compound	method	remark	effective work function [eV]
WTa/amorphous Al$_2$O$_3$	ML-DFT (r2SCAN)	a learned potential made the glass; this method failed a lab check	3.92